compound & symmetry & system & functional & remark & result \\
\hline
Sc4NiRh3 & Im-3m & neutral Ni vacancy, Ni-rich & ML-r2SCAN meta-GGA & - & E_f 0.89 eV \\
K3CaMg2F9(11-22) & #164 & from the bulk band edges & ML-r2SCAN meta-GGA & - & ionisation energy 7.84 eV \\
C:H glass (96 at.% C and 4 at.% H, 2.637 g/cc) & - & - & ML-r2SCAN+rVV10 & a learned potential made the glass & Young's modulus 441 GPa \\
La2MoO6 & #142 & substitutional Cl impurity at the O site (ClO) & ML-HSE06 hybrid DFT & further charges may be stable & ε(+/0) − Ev 2.80 eV \\
Ni2ZnRuO6 & #14 & - & ML-r2SCAN meta-GGA & without LO-TO splitting & top zone-centre optical mode 695 1/cm \\
Cu6CoPd & P-6m2 & (10-11) surface & ML-r2SCAN meta-GGA & - & surface energy γ 1.74 J m-2 \\
SiTeO5(100) & #82 & - & ML-r2SCAN meta-GGA & - & ionisation energy 8.44 eV \\
Ni3Sb on amorphous SiO2 & - & - & ML-r2SCAN meta-GGA & a learned potential made the glass; this method failed a lab check & effective work function of the metal on the dielectric 4.38 eV \\
Nd2O3/Ge7Sn interface & - & - & ML-r2SCAN with hybrid band edges & a learned potential made the glass; this method failed a lab check; 4f levels left out & conduction band discontinuity (Nd2O3 relative to Ge7Sn) 2.82 eV \\
GaAl35As18P18(101) & #6 & - & ML-r2SCAN meta-GGA & - & surface energy γ 0.96 J m-2 \\
amorphous As42Ga4Se25S29 & - & - & an ML model of a learned potential & - & mass per unit volume 3.75 g/cm³ \\
PtLa(10-10) & #194 & - & ML-r2SCAN meta-GGA & - & vacuum work function 2.47 eV \\